Properties predicted by machine learning for materials that may not exist (not simulated directly):

Ni3Sn4(001)/hexagonal BN(0001) contact, coincidence cell 2 by ML-r²SCAN+rVV10 with HSE06 band edges (remark: this method failed a lab check) → electron barrier 2.77 eV
BeAlAsS (R3m), S on As's site, in the growth that favours it most by ML-r²SCAN with HSE06 band edges (remark: further charges may be stable) → formation energy with Fermi level in mid gap 0.37 eV
MgF2(110) deposited on rhombohedral GeTe(11-20) by ML-r²SCAN+rVV10 with HSE06 band edges → valence offset (film less substrate) -6.55 eV
interface of AlAs0.3125Sb0.6875 with MgS0.25Se0.6875Te0.0625 (substrate: In0.9375Al0.0625As(001)) by ML-HSE06 + spin-orbit coupling (remark: this method failed a lab check) → hole barrier from the first layer into the second 1.77 eV
Ag2SnTeS2 (Imm2), (010) surface, from the bulk band edges by ML-r²SCAN+rVV10 → ionization energy 5.37 eV
TiNa2N2 (Ibam) by ML-r²SCAN → energy of formation -0.91 eV/atom
Hf2SrGe3N6 (R3m) by ML-r²SCAN → electronic permittivity by r2SCAN 7.17
Ba3Al2N4 (P212121) by ML-r²SCAN+rVV10 → bulk modulus 86 GPa
NbPt2 on a Ge(110) substrate by ML-r²SCAN with HSE06 band edges (remark: this method failed a lab check) → electron barrier 0.60 eV
a-Ge41Ga28Se19Te12 by ML-r²SCAN+rVV10 (remark: a learned potential made the glass) → Young's modulus 58 GPa
TaB on a Si(001) substrate, with segregated Au by ML-r²SCAN → interface energy 1.82 J/m²
Ag(100)/CaZn2As2(0001) contact by ML-r²SCAN+rVV10 with HSE06 band edges (remark: this method failed a lab check) → electron barrier 0.87 eV
PtMg31C48 (Cm), substitutional Th impurity at the Pt site, at the chemical potential limit most favorable to the defect by ML-r²SCAN with HSE06 band edges (remark: further charges may be stable) → formation energy with Fermi level in mid gap 4.48 eV
AlSbTeS2 (Cmc21) by ML-r²SCAN (remark: without LO-TO splitting) → top optical phonon 469 cm-1
AgCa8Sb5 (I-4) by ML-r²SCAN+rVV10 → shear modulus 24.2 GPa
BiSbSeS3 (C2/m), (100) surface by ML-r²SCAN+rVV10 → surface energy 0.22 J/m2